Estimated by a model fitted to DFT

Calculations on antimony replacing a gallium atom beside hafnium replacing a gallium atom in ZB GaAs with ML-HSE06 yield an energy released by the reaction Hf_Ga(+1) + Sb_Ga(+2) → Hf_Ga–Sb_Ga(+3) of -0.56 eV.

Calculations on a complex of antimony at an aluminum site and a vacancy on the oxygen site in α-Al2O3 [R-3c] with ML-HSE06 yield a charge-neutral pair binding energy of 2 eV.

With ML-HSE06, we obtain for N_i(+1) in SiO2 [P3221] (α-quartz) a kinetic barrier to long-range diffusion of 1.71 eV.

With ML-predicted r2SCAN, we obtain for migration of interstitial S in ZnO [P63mc] (wurtzite, charge +4) a rate-limiting migration barrier of 1.55 eV.

With ML-predicted HSE06, we obtain for Fe on Ga's site next to P on Ga's site in β-Ga2O3 a defect-pair binding energy for Fe_Ga(-1) + P_Ga(0) → Fe_Ga–P_Ga(-1) of 0.2 eV.

With estimated HSE06, we obtain for a complex of interstitial N and an extra Be atom between lattice sites at nearest-neighbour separation in monoclinic HfO2 (remark: shallow levels aren't counted) a transition level for +5/+4 relative to the VBM of 0.73 eV.

Calculations on the -1 state of the interstitial As atom in SiC [P63mc] (4H) with ML-HSE06 yield a long-range migration barrier of 1.74 eV.

Calculations on the Li_Ti-H_i pair in anatase (TiO2) with ML-HSE06 yield a pair binding energy at total charge -2 of 0.62 eV.

Calculations on substitutional Cu on the Ga site next to the P-on-N substitution in wurtzite GaN with ML-predicted HSE06 (remark: shallow levels aren't counted) yield a 0/-1 level, VBM-referenced of 1.23 eV.

With surrogate r2SCAN, we obtain for Si_int [0] in SnO (tetragonal) a migration enthalpy of 0.91 eV.

Calculations on a missing silicon atom beside chlorine in place of one oxygen atom in sinoite (Si2N2O) with estimated HSE06 (remark: shallow levels aren't counted) yield a -2/-3 level relative to the VBM of 4.3 eV.

Calculations on the Ca_Hf-Ta_Hf complex in HfZrO4 [Pc] (an ordered alloy) with ML-estimated HSE06 (remark: shallow levels aren't counted) yield a -3/-5 level relative to the VBM of 5.38 eV.